Machine-learning estimates, not calculations

compound & space group & system & theory & remark & result \\
\hline
bixbyite In2O3 & Ia-3 & 1NN complex of Ti substituting for In with substitutional La on the In site & surrogate HSE06 & shallow levels aren't counted & thermodynamic +2/+1 level above the valence band 0.18 eV \\
sinoite (Si2N2O) & - & interstitial Ni and an extra Ni atom between lattice sites side by side & surrogate HSE06 & shallow levels aren't counted & position of the 0/-1 level above the VBM 5.81 eV \\
4H-SiC & - & substitutional N on the Si site paired with F at an interstitial site at nearest-neighbour distance & ML-predicted HSE06 & shallow levels aren't counted & 0/-1 charge-state transition energy above the VBM 2.7 eV \\
Hf0.5Zr0.5O2 in hafnia's polar orthorhombic form, with Hf and Zr in alternate (001) planes & - & vacant hafnium site beside a silver atom occupying a hafnium site & ML-HSE06 & shallow levels aren't counted & E(-2/-3) − E_VBM 1.79 eV \\
cuprite Cu2O & - & complex of the Li-on-Cu substitution and the Hf_Cu substitutional defect at nearest-neighbour separation & ML-HSE06 & shallow levels aren't counted & +1/0 level relative to the VBM 1.73 eV \\
α-Al2O3 & - & Li_Al substitutional defect with the Zn_Al substitutional defect as its nearest neighbour & surrogate HSE06 & shallow levels aren't counted & transition level for -1/-2 relative to the VBM 1.65 eV \\
monoclinic HfO2 & - & complex of H at an interstitial site and Cr at an interstitial site at nearest-neighbour separation & estimated HSE06 & shallow levels aren't counted & location of ε(+2/+1) above the valence band edge 3.23 eV \\
cubic BN & - & single As atom replacing B next to the Sc-on-B substitution & ML-predicted HSE06 & shallow levels aren't counted & ε(+2/+1) referenced to the valence band edge 3.59 eV \\
β-Ga2O3 & - & nickel interstitial beside calcium on the gallium site & ML-HSE06 & shallow levels aren't counted & thermodynamic charge transition level (+2/+1) from the valence band 0.19 eV \\
monoclinic ZrO2 & - & N on O's site next to Sn on Zr's site & surrogate HSE06 & shallow levels aren't counted & thermodynamic charge transition level (+3/+2) from the valence band 1.7 eV \\